Estimates for ideal, clean interfaces

ML-r2SCAN+rVV10 predicts that orthorhombic Ru5Si3(010) on body-centered tetragonal In(110) has a work of separation of 2.5 J/m². ML-r2SCAN+rVV10 predicts that cubic SrTl(111) on monoclinic Pt3Si(11-1) has a work of separation of 2.6 J/m². ML-r2SCAN+rVV10 predicts that I41md NbAs(001) on F-43m BeS(100) (remark: this method failed a lab check: work of separation) has a work of separation of 2.7 J/m². ML-r2SCAN+rVV10 gives Cmcm ZrGe2(010) on C2/m Ni3Sn4(001) a work of separation of 2.3 J/m².